# Approximate values from a learned model for real and hypothetical materials

Calculations on rhombohedral Sr₃Er₄O₉ (strontium erbium oxide) (R32) with ML-r2SCAN yield an electronic dielectric constant of 3.70.